Estimates for ideal, clean interfaces

ML-estimated r2SCAN+rVV10 run on Pnma Sr3SiO(010) on P-421m AgYTe2(001) finished: work of separation W_sep = 1.29 J m⁻²
ML-estimated r2SCAN+rVV10 run on BaCO₃ (001) covered by Ti₅Al₂C₃ (0001) (remark: this method failed a lab check: work of separation) finished: work of separation W_sep = 0.94 J m⁻²
ML-estimated r2SCAN+rVV10 run on Sr(001) on Ni2B(101) (CuAl2 structure) (remark: this method has passed no lab check, and failed one on pairs that react) finished: work of separation W_sep = 2.34 J m⁻²
ML-estimated r2SCAN+rVV10 run on MnSe (100) covered by V (110) (remark: this method failed a lab check: work of separation) finished: work of separation W_sep = 2.42 J m⁻²
ML-estimated r2SCAN+rVV10 run on NiSb (101̄1) covered by LaCuO₃ (011̄2) finished: work of separation W_sep = 2.59 J m⁻²
ML-estimated r2SCAN+rVV10 run on VS₄ (111̄) covered by NbP (103) (remark: this method failed a lab check: work of separation) finished: work of separation W_sep = 0.69 J m⁻²
ML-estimated r2SCAN+rVV10 run on ZrAl₃ (101) covered by MnPt (001) finished: work of separation W_sep = 3.45 J m⁻²
ML-estimated r2SCAN+rVV10 run on SiO₂ (100) [I4̄2d] covered by ZrB₂ (101̄1) (remark: this method failed a lab check: work of separation) finished: work of separation W_sep = 2.38 J m⁻²
ML-estimated r2SCAN+rVV10 run on Pm-3m HoTl(100) on F-43m AlP(110) (remark: this method failed a lab check: work of separation) finished: work of separation W_sep = 2.07 J m⁻²
ML-estimated r2SCAN+rVV10 run on AgAlO₂ (101̄0) covered by IrSi (010) (remark: this method failed a lab check: work of separation) finished: work of separation W_sep = 2.6 J m⁻²
ML-estimated r2SCAN+rVV10 run on HfS₂ (0001) covered by Na₃OCl (100) finished: work of separation W_sep = 0.48 J m⁻²
ML-estimated r2SCAN+rVV10 run on Pm-3m PrCd(100) on P63/mmc Ti3AlC2(0001) finished: work of separation W_sep = 2.66 J m⁻²
ML-estimated r2SCAN+rVV10 run on I4/mcm Hf2Ge(101) on P-3m1 MgI2(0001) (remark: this method failed a lab check: work of separation) finished: work of separation W_sep = 0.27 J m⁻²
ML-estimated r2SCAN+rVV10 run on Pnnm FeP2(101) on F-43m ZnSe(100) finished: work of separation W_sep = 1.08 J m⁻²
ML-estimated r2SCAN+rVV10 run on Y₄C₅ (110) covered by ZrTe (101̄0) finished: work of separation W_sep = 1.01 J m⁻²
ML-estimated r2SCAN+rVV10 run on GaAs (110) covered by Co₂MnSn (110) (remark: this method failed a lab check: work of separation) finished: work of separation W_sep = 1.87 J m⁻²
ML-estimated r2SCAN+rVV10 run on TiRu (111) covered by HfTe₂ (0001) finished: work of separation W_sep = 1.66 J m⁻²
ML-estimated r2SCAN+rVV10 run on SiC (110) [F4̄3m] covered by LiGa (110) (remark: this method failed a lab check: work of separation) finished: work of separation W_sep = 1.92 J m⁻²
ML-estimated r2SCAN+rVV10 run on Pnma NiSi(111) on R-3m NaRhO2(10-14) (remark: this method failed a lab check: work of separation) finished: work of separation W_sep = 2.36 J m⁻²
ML-estimated r2SCAN+rVV10 run on Y₃TaO₇ (110) covered by Cu₂MgSiS₄ (010) finished: work of separation W_sep = 0.88 J m⁻²
ML-estimated r2SCAN+rVV10 run on AgScSe₂ (0001) covered by GaGeTe (0001) finished: work of separation W_sep = 0.63 J m⁻²
ML-estimated r2SCAN+rVV10 run on Fm-3m TbTe(100) on Pnnm CuSe2(101) finished: work of separation W_sep = 1.32 J m⁻²
ML-estimated r2SCAN+rVV10 run on Nb₃S₄ (112̄0) covered by ZrNi₃ (101̄0) finished: work of separation W_sep = 2.2 J m⁻²
ML-estimated r2SCAN+rVV10 run on R-3m NaErS2(0001) on P-3m1 SrMg2As2(0001) finished: work of separation W_sep = 0.59 J m⁻²
ML-estimated r2SCAN+rVV10 run on Sb₂Te₃ (0001) covered by RbLaS₂ (101̄1) finished: work of separation W_sep = 0.25 J m⁻²
ML-estimated r2SCAN+rVV10 run on CaMg₂N₂ (0001) covered by Mo₂GaC (101̄2) (remark: this method failed a lab check: work of separation) finished: work of separation W_sep = 2.18 J m⁻²
ML-estimated r2SCAN+rVV10 run on Li (110)/V₂C (110) stack (remark: this method has passed no lab check, and failed one on pairs that react) finished: work of separation W_sep = 2.24 J m⁻²
ML-estimated r2SCAN+rVV10 run on BaAu₂P₄ (011) covered by Ag₂GeS₃ (010) finished: work of separation W_sep = 0.99 J m⁻²
ML-estimated r2SCAN+rVV10 run on Ge (100) covered by LaCd (111) (remark: this method failed a lab check: work of separation) finished: work of separation W_sep = 2.68 J m⁻²
ML-estimated r2SCAN+rVV10 run on MoP (101̄1) covered by SrSn (001) finished: work of separation W_sep = 1.8 J m⁻²
ML-estimated r2SCAN+rVV10 run on SrPd₅ (0001) covered by TbMg (110) finished: work of separation W_sep = 3.83 J m⁻²
ML-estimated r2SCAN+rVV10 run on ZrH₂ (101) covered by Cr₅B₃ (001) finished: work of separation W_sep = 3.75 J m⁻²